Surrogate-model predictions

At the ML-predicted r2SCAN+rVV10 level, a TiAl(101)/TiAl-terminated Ti₃AlC(111) (antiperovskite type) stack (remark: this method has passed no lab check, and failed one on pairs that react) shows a work of separation of 3.98 J/m².
At the ML-predicted r2SCAN+rVV10 level, Fm-3m TbTe(100) on Pmmn Cu3Al(001) shows a work of separation of 1.43 J/m².
At the ML-predicted r2SCAN+rVV10 level, a HfTe₃(001)/Nb₃Au(100) stack shows a work of separation of 2.01 J/m².
At the ML-predicted r2SCAN+rVV10 level, a Sc₂S₃(001)/4H SiC(101̄0) stack shows a work of separation of 1.21 J/m².